Learned estimates of DFT results for real and hypothetical materials.

ML-r2SCAN meta-GGA run on Be3N2 (Cmc21) finished: K0 = 201 GPa
ML-r2SCAN+rVV10 with HSE06 band edges run on monolayer WSe2 on TiN(100) (remark: this method failed a lab check) finished: Schottky barrier Φn = 0.2 eV
ML-r2SCAN+rVV10 run on Ge26Sb44Se30 glass (at.%) (remark: a learned potential made the glass) finished: formation energy = 0.0 eV/atom
ML-r2SCAN+rVV10 run on LiIn2AsS2 (I-4m2), at 300 K finished: lattice thermal conductivity κ_pure of isotopically pure material = 10 W/(m·K)
ML-r2SCAN+rVV10 run on glassy Zr54Fe46 (at.%, density 2.772 g/cm³) (remark: a learned potential made the glass) finished: Young's modulus = 111 GPa
ML-r2SCAN+U, with HSE06's ε∞ run on strontium titanium oxide SrTiO3 (R-3) finished: static dielectric constant ε0 = 21
ML-r2SCAN meta-GGA run on V (Im-3m), Y in dilute solid solution finished: heat of solution ΔH_sol from the pure element = 2.6 eV
ML-r2SCAN meta-GGA run on ZrP4Ag (F-43m) finished: G-modulus = 44 GPa